Machine-learning estimates, not calculations

At the surrogate HSE06 level, the first-neighbour pair formed by N at a site normally held by O and an interstitial Fe atom in θ-Al2O3 (remark: shallow levels aren't counted) shows a position of the +3/+2 level above the VBM of 0.18 eV. According to estimated HSE06, a N atom occupying an O site beside Cu in place of one Mg atom in rock-salt MgO (remark: shallow levels aren't counted) has a thermodynamic charge transition level (-1/-2) from the valence band of 4.59 eV.